Estimated by a model fitted to DFT

Formula	Method	Remark	Interfacial work of separation [J/m^2]
fcc Cu (100) covered by cubic CoSi (111)	surrogate r2SCAN+rVV10	-	3.28
hexagonal ZnO (10-10) covered by monoclinic Pd₇Se₂ (100)	surrogate r2SCAN+rVV10	this method failed a lab check: work of separation	1.38
trigonal Sm₂O₂Se (01-11) covered by tetragonal TiAl (110)	surrogate r2SCAN+rVV10	this method failed a lab check: work of separation	1.71
cubic K₂Se (110) covered by half-Heusler ThNiSn (110)	surrogate r2SCAN+rVV10	-	0.9
cubic LaCd (110) covered by C11b TaNi₂ (001)	surrogate r2SCAN+rVV10	-	3.19
zircon-type NbBO₄ (100) covered by monoclinic Co₂Al₉ (101)	surrogate r2SCAN+rVV10	this method failed a lab check: work of separation	1.8
orthorhombic perovskite YScO₃ (001) covered by MAX-phase Ti₂GaN (0001)	surrogate r2SCAN+rVV10	this method failed a lab check: work of separation	2.72
cubic NaCl (110) covered by hexagonal MgB₂ (10-11)	surrogate r2SCAN+rVV10	this method failed a lab check: work of separation	0.47
R-3m Ba3P2O8(0001) on P63/mmc K3P(10-10)	surrogate r2SCAN+rVV10	-	0.79
Mn5Si3-type Y₅Si₃ (0001) covered by hexagonal Co (0001)	surrogate r2SCAN+rVV10	-	3.13
cubic SrHg (110) covered by orthorhombic Y₃Ge₅ (011)	surrogate r2SCAN+rVV10	-	1.73
cubic Mg₂Si (110) covered by monoclinic Ga₂Se₃ (010)	surrogate r2SCAN+rVV10	-	0.98